Surrogate-model predictions

Task: estimate the ML-predicted r2SCAN+rVV10 result for a CoSi (111) (P213)/6H SiC (0001)B stack (remark: this method failed a lab check: work of separation).
Answer: work of separation 4 J/m²

Q: What does ML-predicted r2SCAN+rVV10 give for a CoSi2 (110) (Fm-3m)/TmTl (111) (Pm-3m) stack?
A: The work of separation is 2.6 J/m².

Task: estimate the ML-predicted r2SCAN+rVV10 result for a Pt3Ge2 (101) (Pnma)/HfRu (111) (Pm-3m) stack.
Answer: work of separation 3.9 J/m²

Q: What does ML-predicted r2SCAN+rVV10 give for a La (0001) (P63/mmc)/TlBr (110) (Pm-3m) stack (remark: this method failed a lab check: work of separation)?
A: The work of separation is 1.2 J/m².

Q: What does ML-predicted r2SCAN+rVV10 give for P6/mmm HfB2(0001) on P42/mnm TaO2(100)?
A: The work of separation is 3.1 J/m².

Task: estimate the ML-predicted r2SCAN+rVV10 result for a SrZnF4 (001) (I41/a)/CaSnO3 (100) (Pnma) stack.
Answer: work of separation 1.4 J/m²

Q: What does ML-predicted r2SCAN+rVV10 give for I-43m Pd16S7(110) on R-3m KBiS2(10-14) (remark: this method failed a lab check: work of separation)?
A: The work of separation is 1.3 J/m².

Q: What does ML-predicted r2SCAN+rVV10 give for a V2AlC (0001) (P63/mmc)/ZrRh3 (111) (Pm-3m) stack?
A: The work of separation is 5.9 J/m².

Q: What does ML-predicted r2SCAN+rVV10 give for I4/m Ti5Se4(110) on P43212 Y2Ge2O7(001) (remark: this method failed a lab check: work of separation)?
A: The work of separation is 1.1 J/m².

Task: estimate the ML-predicted r2SCAN+rVV10 result for La (001)/MnP-type NiSi (011) (remark: this method has passed no lab check, and failed one on pairs that react).
Answer: work of separation 3.1 J/m²

Task: estimate the ML-predicted r2SCAN+rVV10 result for a SiTe2 (0001) (P-3m1)/HoS (100) (Fm-3m) stack.
Answer: work of separation 1 J/m²

Task: estimate the ML-predicted r2SCAN+rVV10 result for P63/mmc Ti2GaC(0001) on I-42d ZnCN2(110) (remark: this method failed a lab check: work of separation).
Answer: work of separation 2.5 J/m²